Rough figures, taken from calculations and perturbed at random.

Method: approximate hybrid DFT (HSE06); property: migration barrier (in all three dimensions); structure: interstitial Mn diffusion in boron arsenide (F-43m, zinc-blende, charge state +1, unpaired electrons: 4); value: 1.5 eV.
Approximate hybrid DFT (HSE06) puts the migration barrier (along [0 0 1]) for interstitial Br diffusion in zirconium silicate (I41/amd, zircon-type, charge state -1) (remark: In r2SCAN a form with the displaced host atom further from the guest, or the host further rearranged, lies up to 1.1 eV below the lowest compact form) at 0.15 eV.
Approximate DFT (r2SCAN) migration barrier (in all three dimensions) for the In–vacancy pair moving on the Co sublattice in cobalt disilicide (Fm-3m, fluorite-type): 3.25 eV.
The approximate DFT (r2SCAN) prediction for the migration barrier (in all three dimensions) of As migration by the interstitial mechanism in Y2O3 (Ia-3, bixbyite, charge +3) is about 1.7 eV.
With approximate DFT (r2SCAN), the migration barrier (along [0 0 1]) for interstitial O diffusion in ruthenium (P63/mmc, hcp) is 1.43 eV.
Approximate DFT (r2SCAN) puts the migration barrier (within the (0 0 1) plane) for Zn migration by the interstitial mechanism in WSe2 (P63/mmc, bulk 2H, charge +2) at 0.6 eV.
Question: For the Mg–vacancy pair moving on the Ga sublattice in gallium arsenide (F-43m, zinc-blende, charge state -4) (remark: The guest and the vacancy have formal charges of one sign, so they may repel, and be kept together only by the definition; In r2SCAN a form with the empty site further from the guest, or the host further rearranged, lies up to 0.2 eV below the lowest compact form; The r2SCAN search in 216 sites also met a path whose top is at only about 1.8 eV), what is the migration barrier (in all three dimensions) in approximate DFT (r2SCAN)? Answer: about 1.89 eV.
The approximate hybrid DFT (HSE06) migration barrier (in all three dimensions) for the N–vacancy pair moving on the Se sublattice in zinc selenide (F-43m, zinc-blende, charge state -1) is 2.65 eV.
We consider Cu migration by the interstitial mechanism in SiC (F-43m, 3C, charge +1), for which the approximate hybrid DFT (HSE06) migration barrier (in all three dimensions) is 1.54 eV.
Estimated migration barrier (within the (0 0 1) plane) for the Al–vacancy pair moving on the Zn sublattice in zinc oxide (P63mc, wurtzite, charge state -1) (approximate DFT (r2SCAN)): about 1.5 eV.
The migration barrier (in all three dimensions) that approximate hybrid DFT (HSE06) assigns to O migration by the interstitial mechanism in InP (F-43m, zinc-blende, charge 0) is 1.83 eV.
When P migration by the vacancy mechanism in ZnTe (F-43m, zinc-blende, on Te's site, paired with a vacancy of Te, charge +1) is treated with approximate hybrid DFT (HSE06), the migration barrier (in all three dimensions) is about 2.6 eV.
